# Machine-learning estimates

According to ML-r2SCAN with HSE06's shift, amorphous Si74B26 oxynitride with 30% N (remark: a learned potential made the glass; this method failed a lab check) has a predicted Tauc gap of 5.49 eV.
At the ML-r2SCAN with HSE06's shift level, amorphous silicon yttrium aluminum germanium oxide (Si$_{0.4}$Y$_{0.23}$Al$_{0.19}$Ge$_{0.18}$O$_{1.79}$) (remark: a learned potential made the glass; this method failed a lab check) shows a predicted Tauc gap of 5.76 eV.
At the ML-r2SCAN with HSE06's shift level, a-Al-Ta-Nb-O (cation ratio Al:Ta:Nb = 77:19:4) (remark: a learned potential made the glass; this method failed a lab check) shows a predicted Tauc gap of 4.75 eV.
At the ML-r2SCAN with HSE06's shift level, amorphous Hf36Sr28Ag28Ti8 oxide (remark: a learned potential made the glass; this method failed a lab check) shows a predicted Tauc gap of 3.82 eV.
According to ML-r2SCAN with HSE06's shift, amorphous tantalum yttrium lanthanum hafnium oxide (Ta$_{0.35}$Y$_{0.26}$La$_{0.24}$Hf$_{0.15}$O$_{1.925}$) (remark: a learned potential made the glass; this method failed a lab check) has a predicted Tauc gap of 5.07 eV.
At the ML-r2SCAN with HSE06's shift level, a-HfAlZrON (28.4 at.% Hf, 6.7 at.% Al, 4.3 at.% Zr, 30.9 at.% O and 29.7 at.% N) (remark: a learned potential made the glass; this method failed a lab check) shows a predicted Tauc gap of 3.29 eV.
According to ML-r2SCAN with HSE06's shift, a-Sb-S-As-Ag (33 at.% S, 24 at.% As and 9 at.% Ag, balance Sb) (remark: a learned potential made the glass; this method failed a lab check) has a predicted Tauc gap of 0.72 eV.
At the ML-r2SCAN with HSE06's shift level, amorphous boron magnesium aluminum silicon oxide (B$_{0.72}$Mg$_{0.12}$Al$_{0.11}$Si$_{0.05}$O$_{1.465}$) (remark: a learned potential made the glass; this method failed a lab check) shows a predicted Tauc gap of 7.36 eV.
At the ML-r2SCAN with HSE06's shift level, amorphous Ge15As15Se58S12 (remark: a learned potential made the glass; this method failed a lab check) shows a predicted Tauc gap of 1.82 eV.
At the ML-r2SCAN with HSE06's shift level, amorphous tantalum hafnium titanium oxide (Ta$_{0.45}$Hf$_{0.29}$Ti$_{0.26}$O$_{2.225}$) (remark: a learned potential made the glass; this method failed a lab check) shows a predicted Tauc gap of 4.38 eV.
According to ML-r2SCAN with HSE06's shift, amorphous Sb33Ba16Se51 (remark: a learned potential made the glass; this method failed a lab check) has a predicted Tauc gap of 1.54 eV.
At the ML-r2SCAN with HSE06's shift level, amorphous hafnium lanthanum titanium oxide (Hf$_{0.7}$La$_{0.19}$Ti$_{0.11}$O$_{1.905}$) (remark: a learned potential made the glass; this method failed a lab check) shows a predicted Tauc gap of 4.53 eV.
According to ML-r2SCAN with HSE06's shift, a-LaSiHfON (16.5 at.% La, 16.5 at.% Si, 4.5 at.% Hf, 53.7 at.% O and 8.7 at.% N) (remark: a learned potential made the glass; this method failed a lab check) has a predicted Tauc gap of 4.81 eV.
According to ML-r2SCAN with HSE06's shift, amorphous aluminum zirconium hafnium oxide (Al$_{0.65}$Zr$_{0.27}$Hf$_{0.08}$O$_{1.675}$) (remark: a learned potential made the glass; this method failed a lab check) has a predicted Tauc gap of 5.52 eV.
At the ML-r2SCAN with HSE06's shift level, amorphous Hf44Zr41Sc15 oxide (remark: a learned potential made the glass; this method failed a lab check) shows a predicted Tauc gap of 5.22 eV.
According to ML-r2SCAN with HSE06's shift, a-Se-As-Ga (36 at.% As and 10 at.% Ga, balance Se) (remark: a learned potential made the glass; this method failed a lab check) has a predicted Tauc gap of 1.46 eV.
According to ML-r2SCAN with HSE06's shift, a-AlSiON (40.7 at.% Al, 4 at.% Si, 27.6 at.% O and 27.6 at.% N) (remark: a learned potential made the glass; this method failed a lab check) has a predicted Tauc gap of 4.35 eV.
At the ML-r2SCAN with HSE06's shift level, amorphous silicon strontium oxide (Si$_{0.68}$Sr$_{0.32}$O$_{1.68}$) (remark: a learned potential made the glass; this method failed a lab check) shows a predicted Tauc gap of 6.27 eV.
According to ML-r2SCAN with HSE06's shift, amorphous Zr67Si18Mn15 oxynitride with 30% N (remark: a learned potential made the glass; this method failed a lab check) has a predicted Tauc gap of 3.48 eV.
At the ML-r2SCAN with HSE06's shift level, amorphous titanium aluminum oxide (Ti$_{0.58}$Al$_{0.42}$O$_{1.79}$) (remark: a learned potential made the glass; this method failed a lab check) shows a predicted Tauc gap of 4.14 eV.
At the ML-r2SCAN with HSE06's shift level, a-Ge-Se-Te-W (28 at.% Se, 14 at.% Te and 13 at.% W, balance Ge) (remark: a learned potential made the glass; this method failed a lab check) shows a predicted Tauc gap of 0.84 eV.
At the ML-r2SCAN with HSE06's shift level, amorphous Mo77Zr12Y11 oxide (remark: a learned potential made the glass; this method failed a lab check) shows a predicted Tauc gap of 4.04 eV.
According to ML-r2SCAN with HSE06's shift, a-SiZrON (32.8 at.% Si, 3.2 at.% Zr, 48 at.% O and 16 at.% N) (remark: a learned potential made the glass; this method failed a lab check) has a predicted Tauc gap of 4.46 eV.
According to ML-r2SCAN with HSE06's shift, amorphous zirconium tantalum niobium oxide (Zr$_{0.61}$Ta$_{0.29}$Nb$_{0.1}$O$_{2.195}$) (remark: a learned potential made the glass; this method failed a lab check) has a predicted Tauc gap of 4.60 eV.
At the ML-r2SCAN with HSE06's shift level, amorphous phosphorus scandium oxide (P$_{0.54}$Sc$_{0.46}$O$_{2.04}$) (remark: a learned potential made the glass; this method failed a lab check) shows a predicted Tauc gap of 6.24 eV.
According to ML-r2SCAN with HSE06's shift, a-Ge-Se-Sb (33 at.% Se and 19 at.% Sb, balance Ge) (remark: a learned potential made the glass; this method failed a lab check) has a predicted Tauc gap of 0.45 eV.
At the ML-r2SCAN with HSE06's shift level, amorphous Ga48Te52 (remark: a learned potential made the glass; this method failed a lab check) shows a predicted Tauc gap of 1.04 eV.
At the ML-r2SCAN with HSE06's shift level, amorphous Y91Bi9 oxide (remark: a learned potential made the glass; this method failed a lab check) shows a predicted Tauc gap of 4.06 eV.
At the ML-r2SCAN with HSE06's shift level, amorphous Y90La10 oxide (remark: a learned potential made the glass; this method failed a lab check) shows a predicted Tauc gap of 5.17 eV.
At the ML-r2SCAN with HSE06's shift level, amorphous lanthanum zirconium scandium oxide (La$_{0.51}$Zr$_{0.33}$Sc$_{0.16}$O$_{1.665}$) (remark: a learned potential made the glass; this method failed a lab check) shows a predicted Tauc gap of 5.22 eV.
According to ML-r2SCAN with HSE06's shift, amorphous Si65B28Mo7 oxynitride with 22% N (remark: a learned potential made the glass; this method failed a lab check) has a predicted Tauc gap of 4.44 eV.
At the ML-r2SCAN with HSE06's shift level, amorphous aluminum lithium oxide (Al$_{0.75}$Li$_{0.25}$O$_{1.25}$) (remark: a learned potential made the glass; this method failed a lab check) shows a predicted Tauc gap of 5.55 eV.